Machine-learning estimates, not calculations

ML-HSE06 gives Al on In's site next to interstitial H in bixbyite In2O3 (Ia-3) a binding energy with the Fermi level at the conduction band's bottom of 0.23 eV. estimated HSE06 predicts that the Cd_Ga substitutional defect paired with substitutional Nb on the Ga site at nearest-neighbour distance in wurtzite GaN has an energy gain upon Cd_Ga(-1) + Nb_Ga(+2) → Cd_Ga–Nb_Ga(+1) of 1.13 eV. ML-estimated HSE06 predicts that a complex of P occupying one Zn site and a single Be atom replacing Zn at nearest-neighbour separation in zinc-blende ZnS (F-43m) has a binding energy for Be_Zn(0) + P_Zn(+1) → Be_Zn–P_Zn(+1) of 0.23 eV. ML-predicted HSE06 gives C on Ge's site next to N on Si's site in SiGe, ordered as zinc blende (the real alloy is random) a binding energy (positive if they attract) (Fermi level at the conduction band's bottom) of 0.53 eV. ML-predicted HSE06 predicts that a complex of Mg on the Zr site and Nb on the Zr site in monoclinic ZrO2 has an energy lowering upon pairing, Mg_Zr(-2) + Nb_Zr(0) → Mg_Zr–Nb_Zr(-2) of 0.11 eV. surrogate HSE06 predicts that the In_Hf-Sr_Hf complex in HfO2 (Pca21) has a binding energy of the -3 complex of -0.25 eV. ML-estimated HSE06 gives a Mn atom occupying an Al site paired with Zr at an Al site in wurtzite AlN (P63mc) a binding energy (positive if they attract) (Mn_Al(+2) + Zr_Al(+1) → Mn_Al–Zr_Al(+3)) of -1.02 eV. ML-predicted HSE06 predicts that Mo on the Ga site paired with Si on the Ga site in zinc-blende GaAs has a binding energy (Fermi level at the valence band's top) of -0.49 eV. estimated HSE06 predicts that Al substituting for Si immediately neighbouring Nb at a site normally held by Si in β-Si3N4 (P63/m) has an association energy for Al_Si(-1) + Nb_Si(0) → Al_Si–Nb_Si(-1) of 0.08 eV. surrogate HSE06 gives interstitial vanadium (V, which isn't a vacancy) next to interstitial vanadium (V, which isn't a vacancy) in diamond cubic Si (Fd-3m) a binding energy of the complex for vanadium$_\text{i}^{0}$ + vanadium$_\text{i}^{0}$ ⇌ (vanadium$_\text{i}$-vanadium$_\text{i}$)$^{0}$ (positive if bound) of 1.5 eV. ML-predicted HSE06 gives the first-neighbour pair formed by the C_i defect and Cl at a site normally held by S in bulk 2H-MoS2 a reaction energy gain for Cl_S(+1) + C_i(0) → Cl_S–C_i(+1) of 0.56 eV. ML-estimated HSE06 gives the P_As-Li_i pair in In0.5Ga0.5As, with In and Ga in alternate (001) planes (the real alloy is mostly random) a charge-neutral pair binding energy of -0.05 eV.